film of P6_3/mmc NiSb(0001) on Pnna GeAsSe(001) by ML-r2SCAN+rVV10 with HSE06 band edges (remark: this method failed a lab check) → n-type barrier height 1.1 eV
Ba2Mg3Si4 (C2/m) by ML-r²SCAN → bare plasma frequency ω_pl 1.7 eV
KZnMoO4(OH) (Pnma) by ML-r²SCAN → hole effective mass 3.1 m0
cubic palladium diselenide by ML-HSE06 → estimated E_gap 0.0 eV